Machine-learning estimates (not first-principles results)

Be15CrS16 [R3m] | ML-r2SCAN+rVV10 (remark: without LO-TO splitting) | ω_max(Γ): 715 1/cm
Na15AlIn5GaO18 [P1] | ML-r2SCAN meta-GGA (remark: without LO-TO splitting) | ω_max(Γ): 681 1/cm
Ba(O2)F [C2221] | ML-r2SCAN meta-GGA (remark: without LO-TO splitting) | ω_max(Γ): 1305 1/cm
ZnFe4Al8 [I4/mmm] | ML-r2SCAN meta-GGA (remark: without LO-TO splitting) | ω_max(Γ): 408 1/cm
orthorhombic NpTa₃B₄O₁₆ [C222, #21] | ML-r2SCAN meta-GGA (remark: without LO-TO splitting) | ω_max(Γ): 1061 1/cm
tetragonal MgZrPt₂Bi₂ [I4̄2d, #122] | ML-r2SCAN meta-GGA (remark: without LO-TO splitting) | ω_max(Γ): 217 1/cm
ZnSnWO6 [P-31c] | ML-r2SCAN meta-GGA (remark: without LO-TO splitting) | ω_max(Γ): 805 1/cm
triclinic SrZrVSb₂N [P1̄, #2] | ML-r2SCAN meta-GGA (remark: without LO-TO splitting) | ω_max(Γ): 716 1/cm
rhombohedral PbRhF₇ [R3, #146] | ML-r2SCAN0 (remark: without LO-TO splitting) | ω_max(Γ): 625 1/cm
monoclinic Ca₄Nb₂S₉ [P2₁/c, #14] | ML-r2SCAN meta-GGA (remark: without LO-TO splitting) | ω_max(Γ): 423 1/cm
hexagonal CsKY₂Te₄ [P6₃/mmc, #194] | ML-r2SCAN+rVV10 (remark: without LO-TO splitting) | ω_max(Γ): 189 1/cm
HCSO4 [C2/c] | ML-HSE06 hybrid DFT (remark: without LO-TO splitting) | ω_max(Γ): 3090 1/cm
tetragonal ordered Hg₀.₅Zn₀.₅S [I4̄2d, #122] | ML-HSEsol (remark: without LO-TO splitting) | ω_max(Γ): 326 1/cm
tetragonal LiCdInP₂ [P4̄m2, #115] | ML-r2SCAN meta-GGA (remark: without LO-TO splitting) | ω_max(Γ): 364 1/cm
cubic Mn₄P₆N₁₂S [I4̄3m, #217] | ML-r2SCAN meta-GGA (remark: without LO-TO splitting) | ω_max(Γ): 1159 1/cm
triclinic Cs₃MnO₃ [P1̄, #2] | ML-r2SCAN meta-GGA (remark: without LO-TO splitting) | ω_max(Γ): 590 1/cm
orthorhombic Y₂Cd₅O₈ [Immm, #71] | ML-r2SCAN meta-GGA (remark: without LO-TO splitting) | ω_max(Γ): 542 1/cm
triclinic Ba₃CaTa₄Nb₄O₂₄ [P1̄, #2] | ML-r2SCAN meta-GGA (remark: without LO-TO splitting) | ω_max(Γ): 928 1/cm
rhombohedral aluminum iodide [R3̄, #148] | ML-r2SCAN+U+rVV10 (remark: without LO-TO splitting) | ω_max(Γ): 316 1/cm
hexagonal Mn₃Fe₆SiNi₈Ge₈ [P6̄m2, #187] | ML-r2SCAN meta-GGA (remark: without LO-TO splitting) | ω_max(Γ): 345 1/cm
Co3Ir [Fm-3m] | ML-r2SCAN meta-GGA (remark: without LO-TO splitting) | ω_max(Γ): 249 1/cm
monoclinic Cu₂Zn₂O₃ [Pc, #7] | ML-r2SCAN meta-GGA (remark: without LO-TO splitting) | ω_max(Γ): 652 1/cm
K2MgO2 [Ibam] | ML-r2SCAN meta-GGA (remark: without LO-TO splitting) | ω_max(Γ): 569 1/cm
tetragonal BaSr₂GaO₄F [I4/mcm, #140] | ML-r2SCAN meta-GGA (remark: without LO-TO splitting) | ω_max(Γ): 658 1/cm
cubic Ac₃Ga₅O₁₂ [Ia3̄d, #230] | ML-r2SCAN meta-GGA (remark: without LO-TO splitting) | ω_max(Γ): 694 1/cm
Ti7V8SiO28 [P1] | ML-PBEsol+U (remark: without LO-TO splitting) | ω_max(Γ): 890 1/cm
cubic ZrMo₂ [Fd3̄m, #227] | ML-r2SCAN meta-GGA (remark: without LO-TO splitting) | ω_max(Γ): 307 1/cm
cubic La₆Sb₄O₁₂Se₃ [Fd3̄m, #227] | ML-r2SCAN meta-GGA (remark: without LO-TO splitting) | ω_max(Γ): 653 1/cm
monoclinic GeSF₂ [Pc, #7] | ML-r2SCAN+rVV10 (remark: without LO-TO splitting) | ω_max(Γ): 710 1/cm
BeAu2O4 [I41/a] | ML-r2SCANh (remark: without LO-TO splitting) | ω_max(Γ): 772 1/cm
tetragonal Ta₄Sb₈Rh₇Se₈ [P4₂/mnm, #136] | ML-r2SCAN meta-GGA (remark: without LO-TO splitting) | ω_max(Γ): 267 1/cm
K4W2O6S2·3H2O [C2/c] | ML-r2SCAN meta-GGA (remark: without LO-TO splitting) | ω_max(Γ): 3540 1/cm